# Surrogate-model predictions for possibly hypothetical materials (not calculations)

MoSe2 monolayer in contact with Mo(100) was studied in ML-r²SCAN+rVV10 with HSE06 band edges (remark: this method failed a lab check), where its Schottky barrier height for electrons equals 0.75 eV.
Within ML-r²SCAN+rVV10 with HSE06 band edges, HfSe2 monolayer in contact with Au(110) (remark: this method failed a lab check) is found to have a Schottky barrier height for electrons of 0.23 eV.
Within ML-r²SCAN+rVV10 with HSE06 band edges, PdSe2 monolayer in contact with Al(111) (remark: this method failed a lab check) is found to have a Schottky barrier height for electrons of 0.93 eV.
Within ML-r²SCAN+rVV10 with HSE06 band edges, α-In2Se3 monolayer (octahedral In down) in contact with Pd(111) (remark: this method failed a lab check) is found to have a Schottky barrier height for electrons of -0.20 eV.
Within ML-r²SCAN+rVV10 with HSE06 band edges, ZrSe3 monolayer in contact with graphite (remark: this method failed a lab check) is found to have a Schottky barrier height for electrons of 0.39 eV.
Within ML-r²SCAN+rVV10 with HSE06 band edges, α-In2Se3 monolayer (tetrahedral In down) in contact with TiN(110) (remark: this method failed a lab check) is found to have a Schottky barrier height for electrons of 0.26 eV.
BiOCl monolayer in contact with CoSi2(111) was studied in ML-r²SCAN+rVV10 with HSE06 band edges (remark: this method failed a lab check), where its Schottky barrier height for electrons equals 0.24 eV.
Within ML-r²SCAN+rVV10 with HSE06 band edges, BiOI monolayer in contact with MoSi2(110) (remark: this method failed a lab check) is found to have a Schottky barrier height for electrons of -0.61 eV.